Properties predicted by machine learning

Calculations on non-crystalline Al2O3–Ga2O3 (53 mol% Al2O3, 47 mol% Ga2O3) with ML-HSE06 (remark: a learned potential made the glass) yield an estimated energy gap including band tails of 4.60 eV.
With ML-r2SCAN, we obtain for Zr4Mn9Rh3Se2S22 (space group I-4m2, tetragonal) a bulk modulus of 73 GPa.
With ML-r2SCAN+rVV10, we obtain for the C10H17NO3 (001) surface (space group P21, monoclinic) a surface energy per unit area of 0.11 J m⁻².
With ML-r2SCANh, we obtain for KTiNbO5 (space group Pnma, orthorhombic) a static dielectric constant κ of 17.9.
With ML-r2SCAN+rVV10 with HSE06 band edges, we obtain for Sr-terminated SrHfO3(010) with a CuPd(110) overlayer a barrier height ΦBn of 3.03 eV.
Calculations on the Ca3Pt2Li3 (010) surface (space group Cmcm, orthorhombic) with ML-r2SCAN yield a WF of 2.71 eV.
With ML-r2SCAN+rVV10, we obtain for non-crystalline In23Ge22Te55 (at.%) (remark: a learned potential made the glass) a formation energy relative to the pure elements of -0.13 eV per atom.
Calculations on Ag(001) on Pd2Si(0001) (Fe2P structure) with ML-r2SCAN+rVV10 (remark: this method failed a lab check) yield an interfacial work of separation of 2.27 J m⁻².